Estimates from a network trained on simulations for known or invented materials.

ML-DFT-r2SCAN run on Ca2Al7Sn (P-3c1) finished: formation energy = -0.19 eV/atom
ML-DFT-r2SCAN run on orthorhombic InRbH2 (Cmcm, no. 63) finished: formation energy = -0.21 eV/atom
ML-DFT-r2SCAN run on orthorhombic ZnIr3Mg2Y3 (Amm2, no. 38) finished: formation energy = -0.72 eV/atom
ML-DFT-r2SCAN run on tetragonal Ag6Cu6Fe3Te8S4 (I-42m, no. 121) finished: formation energy = -0.14 eV/atom